# ML estimates (not first-principles results)

ML-HSE06 + spin-orbit coupling run on Al0.3125Ga0.6875As/In0.5Ga0.5P on AlAs0.5P0.5(110) (remark: this method failed a lab check) finished: conduction band discontinuity ΔEc (positive if higher in In0.5Ga0.5P) = -0.1 eV